Compound  Functional  Remark  Work of adhesion (W_ad) [J/m2]
two-layer Nb2O5 slab  ML-r2SCAN+rVV10  this method failed a lab check  0.44
two-layer MgCu3Br2(OH)6 slab  ML-r2SCAN+rVV10  this method failed a lab check  0.68
two-layer InOCl slab  ML-r2SCAN+rVV10  this method failed a lab check  0.21
two-layer CrVS4 slab  ML-r2SCAN+rVV10  this method failed a lab check  0.36
two-layer TiRuSe4 slab  ML-r2SCAN+rVV10  this method failed a lab check  0.36
two-layer SnCoTe4 slab  ML-r2SCAN+rVV10  this method failed a lab check  0.51
two-layer CaB2N2H10 slab  ML-r2SCAN+rVV10  this method failed a lab check  0.28
two-layer AlSe slab  ML-r2SCAN+rVV10  this method failed a lab check  0.22
two-layer AsSO4(OF) slab  ML-r2SCAN+rVV10  this method failed a lab check  0.25
bilayer V2Te  ML-r2SCAN+rVV10  this method failed a lab check  0.42
two-layer Cd(OH)2 slab  ML-r2SCAN+rVV10  this method failed a lab check  0.55
two-layer LaSnI slab  ML-r2SCAN+rVV10  this method failed a lab check  0.25
two-layer LaBr2 slab  ML-r2SCAN+rVV10  this method failed a lab check  0.20
bilayer As2Se2S  ML-r2SCAN+rVV10  this method failed a lab check  0.31
two-layer VS2Cl2 slab  ML-r2SCAN+rVV10  this method failed a lab check  0.22
bilayer FeMnTe4  ML-r2SCAN+rVV10  this method failed a lab check  0.42